ML-DFT (r2SCAN) gives amorphous Ni72Ir12P16 (remark: a learned potential made the glass) an energy of formation of -0.14 eV atom⁻¹.

ML-r²SCAN+rVV10 gives AgCl5 (Cmcm) an average electron effective mass of 0.55 m_e.

ML-DFT (r2SCAN) predicts that a (201)-oriented surface of Lu<sub>2</sub>O<sub>3</sub> (C2/m, No. 12) (from the bulk band edges) has a VBM depth below vacuum of 6.50 eV.

ML-r²SCAN+U gives NiSc<sub>2</sub>GeO<sub>6</sub> (C2/c, No. 15) an average electron effective mass of 3.0 m_e.

ML-r²SCAN+rVV10 gives InPO<sub>4</sub>(010) grown on ScNiSb(110) (remark: this method failed a lab check) a work of separation of 1.76 J/m2.

ML-r²SCAN+U gives Cd2Ag2O7 (Fd-3m) a shear modulus G of 57 GPa.

ML-r²SCAN+rVV10 predicts that NbAs<sub>2</sub>(20-1) grown on rhombohedral LaAlO<sub>3</sub>(01-12) (remark: this method failed a lab check) has a work of separation of 1.10 J/m2.

ML-r²SCAN+D3 predicts that amorphous Ga35As8Se57 (remark: a learned potential made the glass) has a ΔE<sub>f</sub> of -0.51 eV atom⁻¹.